Formula, Space group, Case, Functional, Remark, Transition level above valence band (0/-1) [eV]
ordered Sr3Mg0.5Zn0.5Se4, "Cc, #9", Zn-on-Se antisite, ML-HSE, further charges may be stable, 2.7
GaI3O9, "P6_3, #173", Mn atom occupying a Ga lattice site, ML-DD-RSH-CAM, further charges may be stable, 3.0
ordered Ga0.25Al0.75Sb, "P-43m, #215", Mg atom occupying a Ga lattice site, ML-HSE, further charges may be stable, 0.0
ordered BeCdSi2As3.875P0.125, "P1, #1", Si-on-Cd antisite, ML-HSE, further charges may be stable, 1.7